cubic ordered Cd0.25Zn0.75Se (space group P-43m), chromium-on-zinc substitution, growth conditions giving the lowest defect formation energy
functional: ML-r2SCAN with HSE06 band edges
remark: further charges may be stable
formation energy (charge +2, Fermi level at VBM): 0.1 eV

Sc3NbCo4 (space group I4/mmm)
functional: ML-r2SCAN meta-GGA
C11: 229 GPa